Surrogate-model predictions

compound	symmetry	system	theory	result
CdTe	-	Be on interstitial sites in the +2 charge state, zinc-blende	ML-HSE06	kinetic barrier to long-range diffusion 0.71 eV
ZrSiO4	I41/amd	S on O moving with a neighbouring V_O [+2], zircon-type	ML-estimated r2SCAN	rate-limiting migration barrier 2.36 eV
Cu	Fm-3m	Y on the Cu site paired with a Cu vacancy, fcc	surrogate r2SCAN	migration enthalpy 1.02 eV
diamond	-	As substituting C and migrating via a C vacancy [-1]	estimated r2SCAN	migration energy 8.43 eV